Neural-network predictions for real and hypothetical materials

Calculations on a cubic FeS₂(100)/monoclinic LuNbO₄(110) junction with ML-r2SCAN+rVV10 (remark: this method failed a lab check) yield a work per unit area to separate the interface into two free surfaces of 0.79 J/m^2.

Calculations on a delafossite PtCoO₂(0001)/orthorhombic NiSi(001) junction with ML-r2SCAN+rVV10 (remark: this method failed a lab check) yield a work per unit area to separate the interface into two free surfaces of 5.85 J/m^2.

Calculations on a cubic NbO(100)/orthorhombic Y₄C₅(100) junction with ML-r2SCAN+rVV10 (remark: this method failed a lab check) yield a work per unit area to separate the interface into two free surfaces of 2.30 J/m^2.

With ML-r2SCAN+rVV10, we obtain for F-43m InP(110) on Cmcm Ta3N5(110) (remark: this method failed a lab check) a work per unit area to separate the interface into two free surfaces of 0.83 J/m^2.

With ML-r2SCAN+rVV10, we obtain for a B2 SmRh(110)/ScSn₂(010) (Cmcm) junction (remark: this method failed a lab check) a work per unit area to separate the interface into two free surfaces of 2.50 J/m^2.

Calculations on a hexagonal Hf(0001)/rhombohedral As(0001) junction with ML-r2SCAN+rVV10 (remark: this method failed a lab check) yield a work per unit area to separate the interface into two free surfaces of 2.43 J/m^2.

With ML-r2SCAN+rVV10, we obtain for a bct In(101)/rhombohedral Ga₂O₃(011̄2) junction (remark: this method failed a lab check) a work per unit area to separate the interface into two free surfaces of 0.89 J/m^2.

With ML-r2SCAN+rVV10, we obtain for a cubic LaB₆(111)/rhombohedral TlBiTe₂(0001) junction (remark: this method failed a lab check) a work per unit area to separate the interface into two free surfaces of 0.41 J/m^2.

With ML-r2SCAN+rVV10, we obtain for an orthorhombic NaAlF₄(010)/polar orthorhombic ZrO₂(110) junction, lattice match 2 (remark: this method failed a lab check) a work per unit area to separate the interface into two free surfaces of 0.82 J/m^2.

With ML-r2SCAN+rVV10, we obtain for a tetragonal Ta₃B₂(100)/orthorhombic Pd₃B(010) junction (remark: this method failed a lab check) a work per unit area to separate the interface into two free surfaces of 4.76 J/m^2.

Calculations on an orthorhombic CrB(010)/cubic LaRh₂(111) junction with ML-r2SCAN+rVV10 (remark: this method failed a lab check) yield a work per unit area to separate the interface into two free surfaces of 3.69 J/m^2.

Calculations on a monoclinic Cu₆Sn₅(110)/rhombohedral LaAlO₃(0001) junction with ML-r2SCAN+rVV10 (remark: this method failed a lab check) yield a work per unit area to separate the interface into two free surfaces of 0.91 J/m^2.

With ML-r2SCAN+rVV10, we obtain for a hexagonal PdTe(101̄0)/tetragonal Nd₂O₂Te(103) junction (remark: this method failed a lab check) a work per unit area to separate the interface into two free surfaces of 0.60 J/m^2.

With ML-r2SCAN+rVV10, we obtain for a rhombohedral KPrS₂(101̄4)/trigonal SiO₂(101̄0) junction (remark: this method failed a lab check) a work per unit area to separate the interface into two free surfaces of 1.30 J/m^2.

Calculations on I4/m Hf5Te4(110) on Fm-3m Cu(110), fit 2 with ML-r2SCAN+rVV10 (remark: this method failed a lab check) yield a work per unit area to separate the interface into two free surfaces of 1.69 J/m^2.

Calculations on a hexagonal MoP(101̄0)/CsCl-type HoMg(110) junction with ML-r2SCAN+rVV10 (remark: this method failed a lab check) yield a work per unit area to separate the interface into two free surfaces of 3.35 J/m^2.

Calculations on a trigonal CaI₂(0001)/rhombohedral ZnSnF₆(011̄2) junction with ML-r2SCAN+rVV10 (remark: this method failed a lab check) yield a work per unit area to separate the interface into two free surfaces of 0.12 J/m^2.

With ML-r2SCAN+rVV10, we obtain for a MoSi2-type OsAl₂(001)/columbite-type CaNb₂O₆(010) junction (remark: this method failed a lab check) a work per unit area to separate the interface into two free surfaces of 1.90 J/m^2.

With ML-r2SCAN+rVV10, we obtain for Fm-3m Pt(100) on Fm-3m HfC(100) (remark: this method failed a lab check) a work per unit area to separate the interface into two free surfaces of 3.75 J/m^2.

With ML-r2SCAN+rVV10, we obtain for a monoclinic ZrTe₃(001)/rhombohedral CdCN₂(011̄2) junction, lattice match 2 (remark: this method failed a lab check) a work per unit area to separate the interface into two free surfaces of 0.35 J/m^2.

Calculations on an orthorhombic YF₃(101)/cubic Cu₃NbS₄(110) junction with ML-r2SCAN+rVV10 (remark: this method failed a lab check) yield a work per unit area to separate the interface into two free surfaces of 0.59 J/m^2.

With ML-r2SCAN+rVV10, we obtain for a SiO₂(101) (P4₁2₁2)/B2 NdCd(110) junction (remark: this method failed a lab check) a work per unit area to separate the interface into two free surfaces of 2.62 J/m^2.

Calculations on a hexagonal CdSe(112̄0)/bixbyite Gd₂O₃(110) junction with ML-r2SCAN+rVV10 (remark: this method failed a lab check) yield a work per unit area to separate the interface into two free surfaces of 0.63 J/m^2.

With ML-r2SCAN+rVV10, we obtain for a cubic YP(100)/CsCl-type VTc(110) junction (remark: this method failed a lab check) a work per unit area to separate the interface into two free surfaces of 2.69 J/m^2.

With ML-r2SCAN+rVV10, we obtain for a hexagonal AuSn(101̄1)/monoclinic SrSiO₃(100) junction, lattice match 2 (remark: this method failed a lab check) a work per unit area to separate the interface into two free surfaces of 0.68 J/m^2.

Calculations on a bct In(110)/monoclinic As₂Se₃(010) junction with ML-r2SCAN+rVV10 (remark: this method failed a lab check) yield a work per unit area to separate the interface into two free surfaces of 0.44 J/m^2.

Calculations on a tetragonal Th₂N₂Te(101)/cubic ZrO₂(111) junction with ML-r2SCAN+rVV10 (remark: this method failed a lab check) yield a work per unit area to separate the interface into two free surfaces of 0.80 J/m^2.

Calculations on a B2 LiTl(100)/trigonal BaMg₂As₂(0001) junction with ML-r2SCAN+rVV10 (remark: this method failed a lab check) yield a work per unit area to separate the interface into two free surfaces of 0.89 J/m^2.

Calculations on a rhombohedral InGaZnO₄(112̄0)/monoclinic ZnSiO₃(100) junction with ML-r2SCAN+rVV10 (remark: this method failed a lab check) yield a work per unit area to separate the interface into two free surfaces of 1.57 J/m^2.

With ML-r2SCAN+rVV10, we obtain for a hexagonal WC(101̄0)/cubic ScS(100) junction (remark: this method failed a lab check) a work per unit area to separate the interface into two free surfaces of 2.58 J/m^2.

With ML-r2SCAN+rVV10, we obtain for a tetragonal LaOF(100)/rhombohedral B(101̄1) junction (remark: this method failed a lab check) a work per unit area to separate the interface into two free surfaces of 1.85 J/m^2.

Calculations on P-3m1 BaMg2As2(10-11) on Fm-3m GeTe(100) with ML-r2SCAN+rVV10 (remark: this method failed a lab check) yield a work per unit area to separate the interface into two free surfaces of 0.64 J/m^2.